Surrogate-model predictions

ML-estimated r2SCAN+rVV10 gives BeS (110) [F4̄3m]/InSe (0001) [P6₃/mmc] a work of separation (WoS) of 0.2 J m⁻².
ML-estimated r2SCAN+rVV10 predicts that P-421m AgYTe2(001) on Pca21 ZrO2(100) has a work of separation (WoS) of 0.8 J m⁻².
ML-estimated r2SCAN+rVV10 predicts that Ag₃AsS₄ (010) [Pmn2₁]/YNbO₄ (221̄) [C2/c] has a work of separation (WoS) of 0.7 J m⁻².
ML-estimated r2SCAN+rVV10 predicts that Ag₂F (011̄1) [P3̄m1]/Rb₂Te (110) [Fm3̄m] (remark: this method failed a lab check: work of separation) has a work of separation (WoS) of 0.9 J m⁻².
ML-estimated r2SCAN+rVV10 gives NiMnSb (100) [F4̄3m]/MgAg (100) [Pm3̄m] a work of separation (WoS) of 2.4 J m⁻².
ML-estimated r2SCAN+rVV10 predicts that TiTc (110) [Pm3̄m]/SrHg (110) [Pm3̄m] has a work of separation (WoS) of 2.1 J m⁻².
ML-estimated r2SCAN+rVV10 gives Hf₃Si₂ (110) [P4/mbm]/Rb₂PbCl₆ (110) [Fm3̄m] (remark: this method failed a lab check: work of separation) a work of separation (WoS) of 3.2 J m⁻².
ML-estimated r2SCAN+rVV10 predicts that LaOCl (001) [P4/nmm]/Ca₂AsI (101̄4) [R3̄m] has a work of separation (WoS) of 0.3 J m⁻².